Machine-learning estimates, not calculations

Q: What does surrogate HSE06 give for the (F_O–Y_In) defect complex in bixbyite In2O3?
A: The E_bind for n-type limit, E_F = E_c (energy cost of separating the pair) is 0.1 eV.

Q: What does ML-estimated HSE06 give for the (O_Se–Ti_Zn) defect complex in zinc-blende ZnSe (F-43m, cubic)?
A: The E_bind for O_Se^{×} + Ti_Zn^{•} → (O_Se–Ti_Zn)^{•} (energy cost of separating the pair) is 0.25 eV.

Task: estimate the ML-HSE06 result for the (O_C–Cl_i) defect complex in 4H-SiC (P63mc, hexagonal).
Answer: E_bind for E_F = E_v + E_g/2 (energy cost of separating the pair) 1.69 eV

Q: What does ML-predicted HSE06 give for the (Re_Hf–Sc_Hf) defect complex in monoclinic HfO2 (P21/c, monoclinic)?
A: The E_bind for neutral pair from neutral constituents (energy cost of separating the pair) is 3.45 eV.

Task: estimate the ML-HSE06 result for the (Ga_Zr–Y_Zr) defect complex in zircon (ZrSiO4).
Answer: E_bind for Ga_Zr′ + Y_Zr′ → (Ga_Zr–Y_Zr)′′ (energy cost of separating the pair) -0.18 eV

Q: What does estimated HSE06 give for Sc on B's site next to Sr on B's site in h-BN (P63/mmc)?
A: The E_bind for n-type limit, E_F = E_c (energy cost of separating the pair) is 0.49 eV.

Q: What does ML-estimated HSE06 give for the (Be_Sn–Fe_Sn) defect complex in α-SnO?
A: The E_bind for p-type limit, E_F = E_v (energy cost of separating the pair) is 0.23 eV.

Task: estimate the ML-estimated HSE06 result for the (Mn_Ga–Se_N) defect complex in wurtzite GaN (P63mc, hexagonal).
Answer: E_bind for n-type limit, E_F = E_c (energy cost of separating the pair) 0.87 eV

Q: What does surrogate HSE06 give for the (Li_Ga–W_In) defect complex in monoclinic indium gallium zinc oxide InGaZnO4 (P2/m, monoclinic) (ordered alloy structure)?
A: The E_bind for neutral pair from neutral constituents (energy cost of separating the pair) is 5.17 eV.

Q: What does ML-HSE06 give for O on Si's site next to Te on Si's site in diamond cubic Si (Fd-3m)?
A: The E_bind for O_Si^{×} + Te_Si^{••} → (O_Si–Te_Si)^{••} (energy cost of separating the pair) is 1.99 eV.

Q: What does ML-predicted HSE06 give for the (As_O–Ga_O) defect complex in monoclinic hafnium zirconium oxide HfZrO4 (Pc, monoclinic) (ordered alloy structure)?
A: The E_bind for E_F = E_v + E_g/2 (energy cost of separating the pair) is 1.89 eV.

Task: estimate the ML-HSE06 result for the (Sr_Ga–V_Ga) defect complex in monoclinic Ga2O3.
Answer: E_bind for Sr_Ga′ + V_Ga′′′ → (Sr_Ga–V_Ga)′′′′ (energy cost of separating the pair) -0.39 eV